Predictions of a model fitted to DFT for known or invented materials

dicobalt silicide contact to indium phosphide (110) by ML-r2SCAN -> interface energy per unit area 1.4 J/m²
Pt2Sn3 contact to zinc telluride (110) by ML-r2SCAN -> interface energy per unit area 0.8 J/m²
Hf3Si2 contact to germanium(110) by ML-r2SCAN -> interface energy per unit area 0.8 J/m²
Ni2Ga3 contact to cadmium selenide (10-10) by ML-r2SCAN -> interface energy per unit area 1.0 J/m²
yttrium dodecaboride contact to silicon(110), with In segregated at the interface by ML-r2SCAN -> interface energy per unit area 1.5 J/m²
Er5Si3 contact to silicon(110), with Be segregated at the interface by ML-r2SCAN -> interface energy per unit area 0.6 J/m²
LaPt2 contact to gallium arsenide (110) by ML-r2SCAN -> interface energy per unit area 0.3 J/m²
V3Ir contact to F-terminated diamond(100) by ML-r2SCAN -> interface energy per unit area -0.9 J/m²